Surrogate-model predictions

We ran ML-estimated r2SCAN+rVV10 on the ThP(100)/Mo<sub>2</sub>B(211) interface and found that its ideal work of separation (W<sub>sep</sub>) is 2.91 J/m².